Estimated by a model fitted to DFT

Calculations on the Sc5Si3(0001)/CaS(100) interface with ML-r²SCAN+rVV10 (remark: this method failed a lab check: work of separation) yield an interface separation energy of 1.05 J/m2.
Calculations on the ScPt3(100)/MgPd(110) interface with ML-r²SCAN+rVV10 yield an interface separation energy of 3.25 J/m2.
With ML-r²SCAN+rVV10, we obtain for the Be(0001)/FeSn(0001) interface an interface separation energy of 3.58 J/m2.
Calculations on the Ta2GaC(0001)/hexagonal CdS(0001)B interface with ML-r²SCAN+rVV10 (remark: this method failed a lab check: work of separation) yield an interface separation energy of 3.24 J/m2.
Calculations on Fd-3m NdMg2(111) on F-43m AlSb(110) with ML-r²SCAN+rVV10 (remark: this method failed a lab check: work of separation) yield an interface separation energy of 1.69 J/m2.
Calculations on Cmcm Ta3N5(110) on Cm AlGa3N4(010) [wurtzite (11-20)] with ML-r²SCAN+rVV10 yield an interface separation energy of 1.79 J/m2.
With ML-r²SCAN+rVV10, we obtain for P3121 Te(10-10) on I4mm Pb2ZrTiO6(110) [perovskite (100)] an interface separation energy of 0.42 J/m2.
With ML-r²SCAN+rVV10, we obtain for the LiI(110)/CaMg2Bi2(0001) interface an interface separation energy of 0.38 J/m2.